Every entry in this file is a machine-learned estimate of what the listed functional would return, not a calculated or measured result. Some random noise has been added.

Property: pair binding energy (neutral charge states, negative if unbound); system: a defect pair in SiGe, ordered as zinc blende (the real alloy is random) with interstitial Al next to C substituting for Si; surrogate HSE06 value: 1.28 eV.
Our surrogate HSE06 estimate of the neutral complex binding energy for a pair of adjacent defects in SiGe comprising a single B interstitial and substitutional Co on the Ge site is about 3.3 eV.
The pair binding energy obtained with surrogate HSE06 for one W atom in place of a host Ge atom next to a single F atom replacing Ge in SiGe, ordered as zinc blende (the real alloy is random) (remark: all defects neutral) is 1.4 eV.
The value we adopt for the surrogate HSE06 attachment energy (one extra neutral interstitial joining a neutral cluster, positive if bound) of the Zn_i defect added to a monovacancy with three Zn substituted in its first shell in Si is about 3.3 eV.
Surrogate HSE06 predicts the pair dissociation energy (energy needed to split the neutral pair into isolated neutral defects) for the first-neighbour pair formed by a single H atom replacing Ge and the Re_Si substitutional defect in SiGe, ordered as zinc blende (the real alloy is random) to be 2.6 eV.
The pairwise binding energy obtained with surrogate HSE06 for the 1NN complex of the H_i defect with an extra C atom between lattice sites in SiGe, ordered as zinc blende (the real alloy is random) (remark: all defects neutral) is 2.3 eV.
Surrogate HSE06 | a single Mg3V defect in Si after capturing the Cr interstitial (remark: all defects neutral) | incremental interstitial binding energy | 1.7 eV
Our surrogate HSE06 estimate of the neutral-pair binding energy (positive when the pair is more stable than its separate neutral parts) for a complex of one Cu atom in an interstitial position and Se substituting for Si at nearest-neighbour separation in SiGe, ordered as zinc blende (the real alloy is random) is 0.1 eV.
Surrogate HSE06 total complex binding energy (summed formation energies of the neutral constituents minus that of the neutral cluster) for the vacancy-dopant cluster Se3AsV in silicon: 10.2 eV.
The stepwise interstitial binding energy for the Nb_i defect held at the vacancy-dopant cluster Be2V in germanium (remark: all defects neutral), according to surrogate HSE06, is about 3.13 eV.
The surrogate HSE06 result for the neutral-pair binding energy of the nearest-neighbour configuration of one O atom in place of a host Ge atom and a single Sc interstitial in SiGe (F-43m) is about 2.53 eV.
Question: For the defect in silicon made by adding interstitial Ti to the B3V cluster, what is the trap binding energy (last interstitial only, all species neutral, positive if trapped) in surrogate HSE06? Answer: about 4.2 eV.
